Compound, Functional, Remark, Result
cubic Ag(100)/orthorhombic CaTiO3(001), ML-r²SCAN+rVV10 with HSE06 band edges, this method failed a lab check, ΦBn 0.4 eV
"a-B-C (27 at.% C, balance B, 1.972 g/cc)", ML-r²SCAN+rVV10, a learned potential made the glass, Young's modulus 229 GPa